Provenance: each value below was estimated by a machine-learned model emulating the named method, and none was calculated or measured. Some random noise has been added.

The estimated r2SCAN functional places the bulk-to-interface transfer energy (dopant energy at the best interface site minus that in the semiconductor) for the Zn interstitial placed at the Pt2Ge-on-Ge(001) interface (remark: an idealized interface) at -2.57 eV.
The value we adopt for the estimated r2SCAN+rVV10 relaxed film-substrate work of separation of the Pb(001)/TiO2-ended SrTiO3(001) (cubic perovskite structure) interface after the addition of 1.2e15 Ti atoms per square centimetre (remark: this method failed a lab check: a work of adhesion's change between two substrates) is 2.6 J/m2.
We consider As on the Ge sublattice adjacent to one H atom in an interstitial position in Ge (Fd-3m), for which the estimated HSE06 neutral-pair binding energy (positive when the pair is more stable than its separate neutral parts) is 0.3 eV.
The value we adopt for the estimated HSE06 defect-pair binding energy of one Mg atom in place of a host Ge atom adjacent to the Zr-on-Ge substitution in Ge (remark: all defects neutral) is 1.9 eV.
In this work, the defect-pair binding energy (all species neutral, positive for attraction) for one Ag atom in place of a host Y atom as a nearest neighbour of the C_i defect in bixbyite Y2O3 at the estimated HSE06 level is 3.9 eV.
The predicted pair binding energy for one W atom in an interstitial position and a single Nb atom replacing Ge side by side in Ge (remark: all defects neutral), using estimated HSE06, is 1.9 eV.
Result for a complex of Sb at a site normally held by O and the Pd-on-Zn substitution at nearest-neighbour separation in wurtzite ZnO, estimated HSE06 level, association energy (energy released on pairing, with all species neutral): 3.59 eV.
The interstitial binding energy (relative to the existing neutral cluster and a distant neutral interstitial, positive if bound) for the complex formed when interstitial Zn joins a cluster of four Al substituted next to a vacancy in Si (Fd-3m), according to estimated HSE06, is about 2.2 eV.
In the estimated HSE06 description of substitutional Cd on the Al site paired with Li on the Al sublattice at nearest-neighbour distance in LaAlO3, the complex binding energy (sum of the two neutral formation energies minus that of the neutral pair) is about 0.03 eV.
In estimated r2SCAN+rVV10, the relaxed work of separation associated with Al(111) bonded to rock salt-type HfC(110) with an amount of Cl equivalent to 0.79 ML in between (remark: this method has passed no lab check, and failed one on pairs that react) is 1.57 J/m².
If you need the pairing energy (isolated neutral defects minus neutral pair, positive if bound) for an extra W atom between lattice sites and a single Co interstitial in adjacent positions in the Ge lattice, estimated HSE06 gives 1.55 eV.
The estimated r2SCAN result for the interface segregation energy (lowest-energy interface site minus semiconductor bulk site) of Zn substituting for Si placed at the Hf5Ge3-on-Si(001) interface (remark: an idealized interface) is -1.6 eV.
Estimated HSE06 puts the association energy (energy released on pairing, with all species neutral) for a pair of adjacent defects in germanium comprising P on a host lattice site and the Zr_i defect at about 1.1 eV.
The estimated HSE06 complex binding energy (sum of the two neutral formation energies minus that of the neutral pair) for a pair of adjacent defects in zinc-blende InP comprising Ta at an interstitial site and Be on the In sublattice is 1.70 eV.
For a vacancy with two As and two Si on neighbouring lattice sites in germanium (remark: all defects neutral), we find the estimated HSE06 overall binding energy to be 2.80 eV.
We consider the vanadium-on-Mo substitution with an extra Zn atom on the monolayer as its nearest neighbour in monolayer MoS2, for which the estimated HSE06 association energy (energy released on pairing, with all species neutral) is 2.27 eV.
The entry for a single B atom replacing Sc as a nearest neighbour of substitutional S on the O site in bixbyite Sc2O3 (remark: all defects neutral) records the estimated HSE06 defect-defect binding energy as about 1.5 eV.
In this work, the pair binding energy for the first-neighbour pair formed by substitutional Sr on the Ga site and Li at a site normally held by Ga in GaP (remark: all defects neutral) at the estimated HSE06 level is about 1.27 eV.
